Surrogate-model predictions

- HfZrO4 (space group Pc), nearest-neighbor pair of Be in place of one Hf atom and Be at a Hf site, an ordered alloy: ML-estimated HSE06 defect-pair binding energy for Be_Hf(0) + Be_Hf(0) → Be_Hf–Be_Hf(0) 2.16 eV
- wurtzite GaN, Be_Ga-N_i pair: estimated HSE06 neutral complex dissociation energy 3.18 eV